Compound  Space group  Theory  Static dielectric constant ε_0
La2TiHg3AsAt9  P-1  ML-r2SCAN and r2SCAN+rVV10  12.3
Sc24Ta2O41  P222  ML-r2SCAN  20.9
SiAg2F8  P-1  ML-r2SCAN  6.53
Mn3TiTc2O9  Cc  ML-r2SCAN+U and HSE06  25.4